Surrogate-model predictions (not simulated directly):

We ran ML-HSE06 + spin-orbit coupling on Al0.9375Ga0.0625As0.9375P0.0625/In0.25Al0.75As0.125P0.875 on GaAs(001) (remark: this method failed a lab check) and found that its valence band step from In0.25Al0.75As0.125P0.875 to Al0.9375Ga0.0625As0.9375P0.0625 is 0.23 eV.
When C2H8CaN8O6 (No. 15) is calculated with ML-HSE06 hybrid DFT, the static relative permittivity is 5.53.
We ran an ML model of the study of adsorption in HSE06+D4 (starting from r2SCAN's structures) on a (210)-oriented surface of TiSnSi (No. 62) and found that its H adsorption energy (HSE06+D4) is -0.37 eV.
We ran ML-r2SCAN+rVV10 on a Ru (0001) coating on B-terminated rhombohedral MoB2-type MoB2 (0001) (remark: this method failed a lab check) and found that its work of separation is 4.69 J m⁻².
When amorphous Si93Ta4Y3 oxide is calculated with an ML model of a learned potential, the density (d) is 2.46 g/cc.
We ran ML-r2SCAN meta-GGA on Rb3Cr(O2)4 (No. 121) and found that its hole effective mass is 8.5 m₀.
When a-Y2Zr2O7 on ML WSe2 is calculated with ML-r2SCAN with hybrid band edges (remark: a learned potential made the glass; this method failed a lab check), the conduction band offset (CBO, Y2Zr2O7 relative to WSe2) is 2.11 eV.
We ran ML-RPBE on a (101)-oriented surface of Ce2PdIn8 (No. 123) and found that its H adsorption energy (RPBE) is -0.03 eV.
We ran ML-r2SCAN+rVV10 on amorphous Si47Y42Bi11 oxynitride with 37% N (remark: a learned potential made the glass) and found that its mass per unit volume is 4.65 g/cc.
When Pbca PdSe2(001) on Pn-3m SiC2N4(100) is calculated with ML-r2SCAN+rVV10 with HSE06 band edges, the valence band step from SiC2N4 to PdSe2 is 1.96 eV.
We ran ML-r2SCAN+U on LaCrSO6 (No. 151) (calculated at 300 K) and found that its isotopically pure κph is 5.8 W m-1 K-1.
We ran ML-r2SCAN+rVV10 with HSE06 band edges on C2/m In2Ge2O7(010) on F-43m BAs(111)B and found that its valence band step from BAs to In2Ge2O7 is -3.76 eV.
We ran ML-HSE06 hybrid DFT on the (213) surface of Be2GaPN4 (I-42m) (from the bulk band edges) and found that its ionization energy is 7.19 eV.
When Sr4In2GaSb2S12 (C2/c) is calculated with ML-HSEsol, the static relative permittivity is 17.5.
When the Si (110)/Nb3Te interface is calculated with ML-r2SCAN with HSE06 band edges (remark: this method failed a lab check), the Ec − EF at the interface is 0.43 eV.
When Tl3TiH6 (No. 71) is calculated with ML-r2SCAN+U, the predicted E_gap is 0.35 eV.
When a single Al ↔ Sn site swap in Sn2Al3 (No. 43) (charge: 0) is calculated with ML-r2SCAN meta-GGA, the antisite pair formation energy (nearby sites) is 0.25 eV.
When TlCaSeBr (No. 160) is calculated with ML-r2SCAN+rVV10, the static relative permittivity is 13.2.
When Eu2Zr33Al4Si2NiC24 (No. 139) is calculated with ML-r2SCAN meta-GGA, the predicted E_gap is 0.00 eV.
When Fe0.7Zr0.08Ta0.07P0.15 glass is calculated with ML-r2SCAN meta-GGA (remark: a learned potential made the glass), the formation energy per atom is -0.15 eV/atom.
We ran ML-r2SCAN with HSE06's shift on amorphous Ge0.51As0.25S0.24 (remark: a learned potential made the glass; this method failed a lab check) and found that its predicted optical band gap Eg from the Tauc plot is 0.55 eV.
When a H interstitial defect in Al2IrO5 (No. 2) is calculated with an ML model of the study of a defect (r2SCAN, against HSE06's band edges) (remark: further charges may be stable), the defect formation energy at mid-gap under the most favorable growth conditions is 0.84 eV.
When Zn3Ge3BPt3Rh3 (P1) is calculated with ML-r2SCAN meta-GGA, the E_form is -0.43 eV/atom.
When a (120)-oriented surface of Cs3SrCl5 (No. 71) is calculated with ML-r2SCAN+rVV10, the surface energy is 0.24 J m⁻².